Approximate values from a learned model for known or invented materials (not calculations):

When tetragonal Sc$_6$Co$_3$TeIr$_2$O$_{18}$ (I4$_1$/a) is calculated with ML-r2SCAN+U, the m*$_{DOS}$ (electrons) is 7 m0. We ran ML-r2SCAN+rVV10 on Fm-3m LaS(100) on C2/m MnPS3(001) and found that its minimum distance across the interface d$_{min}$ is 3.0 angstrom. When tetragonal SrSiP$_2$ (I-42d) is calculated with ML-r2SCAN meta-GGA, the average acoustic velocity is 3.4 km/s. When orthorhombic Au$_4$Ag$_4$Ba$_3$ (Immm) is calculated with ML-r2SCAN meta-GGA, the 13 component of the elastic stiffness tensor in Voigt notation is 40 GPa.